Machine-learning estimates, not calculations

ML-estimated r2SCAN+rVV10 run on hexagonal Zr(10-11)/AuCu3-type TmIn3(111) interface finished: work of interfacial separation = 2.8 J m-2
ML-estimated r2SCAN+rVV10 run on cubic Cu3NbSe4(110)/tetragonal BaSrTi2O6(100) [perovskite (110)] interface finished: work of interfacial separation = 0.94 J m-2
ML-estimated r2SCAN+rVV10 run on cubic Li2S(111)/benitoite-type BaTiSi3O9(0001) interface finished: work of interfacial separation = 0.72 J m-2
ML-estimated r2SCAN+rVV10 run on orthorhombic YGe(111)/hexagonal Re(0001) interface finished: work of interfacial separation = 3.12 J m-2
ML-estimated r2SCAN+rVV10 run on TiO2(112) [I41/amd]/orthorhombic Bi2TeO5(100) interface finished: work of interfacial separation = 0.52 J m-2
ML-estimated r2SCAN+rVV10 run on Ag(001) on Al-ended LiAlO2(101) (γ-LiAlO2 structure) (remark: this method failed a lab check: a work of adhesion's change between two substrates) finished: work of separation (WoS) = 0.89 J m-2
ML-estimated r2SCAN+rVV10 run on P63/mmc AlTi4N3(0001) on I4/mmm TiAl3(112) finished: work of interfacial separation = 3.96 J m-2
ML-estimated r2SCAN+rVV10 run on antifluorite Rh2P(111)/hexagonal LaCu2(0001) interface finished: work of interfacial separation = 2.69 J m-2
ML-estimated r2SCAN+rVV10 run on Fm-3m PtSn2(110) on Pm-3m YbHg(100) finished: work of interfacial separation = 2.21 J m-2
ML-estimated r2SCAN+rVV10 run on hexagonal Dy(10-11)/C49 ZrSi2(021) interface finished: work of interfacial separation = 2.83 J m-2
ML-estimated r2SCAN+rVV10 run on Cu(111) on WSi-ended W5Si3(110) (W5Si3 structure) (remark: this method has passed no lab check, and failed one on pairs that react) finished: work of separation (WoS) = 3.85 J m-2
ML-estimated r2SCAN+rVV10 run on orthorhombic Mo2C(101)/zircon-type CaCrO4(100) interface (remark: this method failed a lab check: work of separation) finished: work of interfacial separation = 2.24 J m-2
ML-estimated r2SCAN+rVV10 run on tetragonal NdOBr(001)/cubic CaSe(100) interface finished: work of interfacial separation = 0.51 J m-2
ML-estimated r2SCAN+rVV10 run on tetragonal ZrO2(101)/orthorhombic Ag2GeS3(100) interface finished: work of interfacial separation = 0.42 J m-2
ML-estimated r2SCAN+rVV10 run on Pm-3m NdHg(100) on I41/amd YSi2(101) finished: work of interfacial separation = 2.55 J m-2
ML-estimated r2SCAN+rVV10 run on cubic RhSi(111)/tetragonal Nb4O5(201) interface finished: work of interfacial separation = 2.41 J m-2
ML-estimated r2SCAN+rVV10 run on tetragonal TiAl(001)/cubic MnS(100) interface (remark: this method failed a lab check: work of separation) finished: work of interfacial separation = 2.66 J m-2
ML-estimated r2SCAN+rVV10 run on Ti(0001)–W5Si3-type W5Si3(101) interface (remark: this method has passed no lab check, and failed one on pairs that react) finished: work of separation (WoS) = 4.91 J m-2
ML-estimated r2SCAN+rVV10 run on Cu(111)–B-ended CuAl2-type W2B(001) interface (remark: this method has passed no lab check, and failed one on pairs that react) finished: work of separation (WoS) = 3.47 J m-2
ML-estimated r2SCAN+rVV10 run on Fm-3m NbN(100) on Pm-3m CoAl(110) finished: work of interfacial separation = 2.61 J m-2
ML-estimated r2SCAN+rVV10 run on orthorhombic HfSi(001)/scheelite CaWO4(112) interface (remark: this method failed a lab check: work of separation) finished: work of interfacial separation = 1.27 J m-2
ML-estimated r2SCAN+rVV10 run on orthorhombic TiGe2(111)/zircon-type CaCrO4(101) interface (remark: this method failed a lab check: work of separation) finished: work of interfacial separation = 0.55 J m-2
ML-estimated r2SCAN+rVV10 run on Fm-3m Pd(111) on R-3 BaSnF6(01-12) (remark: this method failed a lab check: work of separation) finished: work of interfacial separation = 0.54 J m-2
ML-estimated r2SCAN+rVV10 run on cubic SrPd2(111)/rhombohedral RbLuSe2(10-14) interface (remark: this method failed a lab check: work of separation) finished: work of interfacial separation = 0.93 J m-2